Machine-learning estimates, not calculations

compound & space group & case & functional & diffusion barrier [eV] \\
\hline
LiTaO3 & R3c & Br hopping via vacancies, rhombohedral, on O's site, paired with a vacancy of O, charge +3 & ML-estimated HSE06 & 2.23 \\